Machine-learning estimates, not calculations

Task: estimate the surrogate r2SCAN+rVV10 result for ZrB2(10-11) on top of Cu(110).
Answer: W_sep 3.34 J/m^2

Q: What does surrogate r2SCAN+rVV10 give for LiGa(110) on top of CoO(100) (remark: this method failed a lab check: work of separation)?
A: The W_sep is 0.92 J/m^2.

Q: What does surrogate r2SCAN+rVV10 give for InGaP2(100) [zincblende (110)] on top of NaLuS2(10-14)?
A: The W_sep is 0.64 J/m^2.

Task: estimate the surrogate r2SCAN+rVV10 result for Fm-3m TaN(100) on P4/nmm CuMnAs(100).
Answer: W_sep 1.97 J/m^2

Task: estimate the surrogate r2SCAN+rVV10 result for P63/mmc SrAgP(10-12) on R-3m LaCuO2(11-20).
Answer: W_sep 0.96 J/m^2

Task: estimate the surrogate r2SCAN+rVV10 result for In6S7(101) on top of InSe(0001) [P-6m2].
Answer: W_sep 0.24 J/m^2

Q: What does surrogate r2SCAN+rVV10 give for Ti2GaN(0001) on top of TiIr3(110)?
A: The W_sep is 6.33 J/m^2.

Q: What does surrogate r2SCAN+rVV10 give for Ru7B3(10-10) on top of Ti3Se4(10-10)?
A: The W_sep is 2.79 J/m^2.

Task: estimate the surrogate r2SCAN+rVV10 result for NiB(111) on top of Ga(100).
Answer: W_sep 1.7 J/m^2

Q: What does surrogate r2SCAN+rVV10 give for Y(0001) on InTaO4(−111) (wolframite structure) (remark: this method failed a lab check: a work of adhesion's change between two substrates)?
A: The W_sep is 3.63 J/m^2.

Task: estimate the surrogate r2SCAN+rVV10 result for CuInS2(101) on top of CaZnF4(112).
Answer: W_sep 0.72 J/m^2

Task: estimate the surrogate r2SCAN+rVV10 result for I41/amd WB(001) on P21/m TaSe3(10-1).
Answer: W_sep 0.84 J/m^2

Q: What does surrogate r2SCAN+rVV10 give for NiSi2(110) on top of Cu2CdSnS4(001) (remark: this method failed a lab check: work of separation)?
A: The W_sep is 0.75 J/m^2.

Task: estimate the surrogate r2SCAN+rVV10 result for ThRh3(110) on top of B(11-20) (remark: this method failed a lab check: work of separation).
Answer: W_sep 4 J/m^2

Q: What does surrogate r2SCAN+rVV10 give for P6/mmm LaCu2(0001) on P4/mmm TiAlN2(001) [rock salt (100)]?
A: The W_sep is 2.28 J/m^2.

Q: What does surrogate r2SCAN+rVV10 give for Ni3B(001) on top of NbB2(11-20)?
A: The W_sep is 5.56 J/m^2.

Q: What does surrogate r2SCAN+rVV10 give for NiTe2(0001) on top of Pb3O4(100) (remark: this method failed a lab check: work of separation)?
A: The W_sep is 0.4 J/m^2.

Q: What does surrogate r2SCAN+rVV10 give for MgV2O6(10-1) on top of TbN(100)?
A: The W_sep is 1.51 J/m^2.

Q: What does surrogate r2SCAN+rVV10 give for hexagonal Si3N4(10-10) on top of RbErS2(0001)?
A: The W_sep is 0.56 J/m^2.

Task: estimate the surrogate r2SCAN+rVV10 result for NiAl(110) on NaTaO3(120) (orthorhombic perovskite structure) (remark: this method failed a lab check: a work of adhesion's change between two substrates).
Answer: W_sep 0.76 J/m^2

Q: What does surrogate r2SCAN+rVV10 give for P63/mcm Nb5N6(10-12) on Pc Ag2ZnSiO4(010) (remark: this method failed a lab check: work of separation)?
A: The W_sep is 2.11 J/m^2.

Q: What does surrogate r2SCAN+rVV10 give for Ti5Si3(0001) on top of Bi2Ir2O7(111)?
A: The W_sep is 4.32 J/m^2.

Q: What does surrogate r2SCAN+rVV10 give for R-3 La4Ti3O12(0001) on Fd-3m MgAl2O4(111)?
A: The W_sep is 2.99 J/m^2.

Task: estimate the surrogate r2SCAN+rVV10 result for Fm-3m HfO2(111) on Imma Zn2SnO4(011) [spinel (111)].
Answer: W_sep 1.97 J/m^2